ML estimates for known or invented materials (not calculations).

With ML-HSE, we obtain for NaAuPSe2S [C2/m, no. 12] a predicted Eg of 2.0 eV. Calculations on the (100) face of intermetallic Ca4Au3Al [I4/mmm, no. 139] with ML-r²SCAN yield a work function φ of 3.0 eV.